Properties predicted by machine learning for materials that may not exist (not first-principles results).

ML-r²SCAN with HSE06 band edges run on Mg₃ScN₃ in P6₃/mcm, N vacancy (remark: further charges may be stable) finished: (+/0) CTL above the VBM = 2.36 eV
ML-r²SCAN run on a-SiO₂/lead oxide/a-HfO₂ heterostructure (remark: a learned potential made the glass; this method failed a lab check; the HfO2 is largely crystalline) finished: threshold voltage shift = -0.914 V
ML-r²SCAN+rVV10 with HSE06 band edges run on cubic BaF₂(111) on a trigonal BaMg₂As₂(0001) substrate, lattice match 2 finished: ΔEv (BaF₂ relative to BaMg₂As₂) = -5.96 eV
ML-r²SCAN run on double perovskite Ba₂ZnMoO₆, neutral Mo vacancy, Mo-rich finished: E_form = 14.02 eV
ML-HSE run on diantimony pentaselenide in P2₁2₁2₁, Se self-interstitial (remark: further charges may be stable) finished: (0/-) CTL above the VBM = 1.31 eV
ML-r²SCAN+rVV10 run on CsYP₂Se₇ in C2 (remark: without LO-TO splitting) finished: maximum zone-center phonon frequency (no LO-TO splitting) = 466 cm^-1
ML-RPBE run on Zr2SiC in P63/mmc, (0001) surface finished: adsorption energy of atomic hydrogen at the GGA-RPBE level = -1.28 eV
ML-r²SCAN+rVV10 with HSE06 band edges run on cubic HgF₂(100) on a hexagonal CrSi₂(101̄0) substrate finished: ΔEv (HgF₂ relative to CrSi₂) = -2.09 eV
ML-r²SCAN+rVV10 run on tetragonal TaAs(001)/trigonal MgCl₂(0001) junction (remark: this method failed a lab check) finished: W_sep = 0.38 J/m^2
ML-RPBE run on Ni₂AlO₄ in Ima2, (110) surface plane finished: adsorption energy of atomic hydrogen at the GGA-RPBE level = -1.36 eV
ML-r²SCAN with HSE06 band edges run on YRh₅/AlGaAs₂(110) Schottky contact (remark: this method failed a lab check) finished: n-SBH = 0.87 eV
ML-r²SCAN run on Ba₂ZnGa₃Al₄ in P4̄m2, neutral Al vacancy, Al-rich finished: E_form = 0.91 eV
ML-r²SCAN+rVV10 run on In₂O₃(112̄0) (corundum structure) covered by Bi(0001) (remark: this method failed a lab check) finished: W_sep = 0.56 J/m^2
ML-r²SCAN with HSE06 band edges run on Ti3Ga on AlGaAs2(110) (remark: this method failed a lab check) finished: n-SBH = 0.66 eV
ML-r²SCAN run on Pb2GaTaO6 in P-1 finished: enthalpy of formation = -2.12 eV per atom
ML-r²SCAN run on TaCu2Ga3 in P-6 finished: enthalpy of formation = -0.11 eV per atom